Estimates, from a fitted model

Columns: ML-estimated band gap [eV]; ML-estimated bulk modulus B [GPa]; ML-estimated Debye temperature θ_D [K]; ML-estimated heat of formation [eV/atom]
In₆Ga₂Te₃Se₁₅: 1.66 26.0 184 -0.51
AgBaBiSe₃: 0.98 38.8 181 -0.96
NaYb₀.₉Lu₀.₁Zr₂S₆: 1.48 50 271 -1.88
SbGeO₃: 3.46 35.3 301 -1.62
NaTa₃(BiO₃)₄: 3.41 98 312 -2.18
MgCdSiS₄: 3.59 49.8 306 -1.08
Ba7.9Sr0.1Sn4S15: 2.49 33.7 201 -1.68
CaZnSeTe: 2.05 44.0 218 -1.28